Predictions of a model fitted to DFT for materials that may not exist

Ge4Sb42Te54 glass | ML-r2SCAN+rVV10 (remark: a learned potential made the glass) | average CN: 2.7
Ga9Zn11Nb3Gd [R-3m] | ML-DFT-r2SCAN | mean acoustic wave velocity: 3.34 km/s
OsNd2NaO6 [Pmma], temp. 300 K | ML-DFT-r2SCAN | lattice part of the thermal conductivity along c: 2.88 W/m-K
Cu6Pd6La [Immm] | ML-DFT-r2SCAN | real part of the relative permittivity at 633 nm: -3.4
Be4Sb2Te3 [P-4m2] | ML-r2SCAN shifted to the HSE06 gap | refractive index at 589 nm: 3.38
Pt2Pd6Ga2V3Al3 [P4/mmm] | ML-DFT-r2SCAN | resistivity–mean free path product (ρλ): 20.3 ×10⁻¹⁶ Ω m²
Cr4Fe6Sb4O29 [Cmmm] | ML-r2SCAN+U | E(VB) − E(VB−1) in the spin channel of the valence-band maximum: 0.029 eV
AlTaLi2 [F-43m] | ML-DFT-r2SCAN | reflectance at 650 nm: 60.6 %
ZnP2F8 [C2/c] | ML-r2SCAN+rVV10 shifted to the HSE06 gap | lowest photon energy with direct absorption coefficient α_dir ≥ 10 μm⁻¹: 7.21 eV
IrV3Ti2 [R-3m] | ML-DFT-r2SCAN | ρλ product along the best axis: 17.0 ×10⁻¹⁶ Ω m²
Pt4Ni4V [I4/mmm] | ML-DFT-r2SCAN | ε″ (interband, 0.75 eV): 77
La3CoInS7 [P63], at 300 K | ML-DFT-r2SCAN | κL: 1.07 W/m-K